ML estimates for known or invented materials

| Compound | Space group | Case | Theory | Remark | Result |
|---|---|---|---|---|---|
| Mg2V2O7 | Fd-3m | - | ML-r²SCAN | without LO-TO splitting | highest optical phonon frequency at Γ 854 cm-1 |
| CdZnTe₂(001) [P4̄m2] [zincblende (100)] deposited on ZnSiN₂(010) [Pna2₁] | - | - | ML-r2SCAN+rVV10 | this method failed a lab check | work of separation (WoS) 0.9 J m-2 |
| largely disordered VZr on an Al₂O₃ substrate, with 4.5 interfacial O atoms per nm² | - | - | ML-r²SCAN | a learned potential made the glass | unrelaxed Wad 3.0 J m-2 |
| Ag₂B₃Cs₃Ge₂S₁₁ | P2₁, monoclinic | - | ML-r²SCAN | - | formation energy per atom -0.7 eV per atom |
| BaSnO3 | R-3m | O vacancy, in the growth that favours it most | ML-r2SCAN with HSE06 band edges | further charges may be stable | defect formation enthalpy with the Fermi energy at midgap -0.5 eV |
| CsIrPt₂ | C2/c, monoclinic | - | ML-HSE06 | - | predicted energy band gap 0.0 eV |
| a-Ag–Sn–Ge (47 at.% Ag, 8 at.% Sn and 45 at.% Ge) | - | - | ML-r2SCAN+rVV10 | a learned potential made the glass | mass density ρm 7.6 g/cm³ |
| C₉ScTi₉ | P1̄, triclinic | (103) face | ML-PBEsol | - | surface energy γ 1.9 J m-2 |
| amorphous Ga44Hf43Si11Ni2 oxynitride with 50% N | - | - | ML-r2SCAN+rVV10 | a learned potential made the glass | formation energy E_f -2.0 eV per atom |
| hafnium dioxide | Pnma, orthorhombic | Sn at the Hf position | ML-HSE06 | further charges may be stable | (+1/0) defect level above the top of the valence band 0.4 eV |
| F₂Na₄O | R3̄m, rhombohedral | (0001) face | ML-r²SCAN | - | ionization potential (IP) 3.8 eV |
| ordered AlSb₀.₁₂₅As₀.₈₇₅ | F4̄3m, cubic | C at the As position | ML-HSE06 | further charges may be stable | (0/-1) defect level above the top of the valence band 0.1 eV |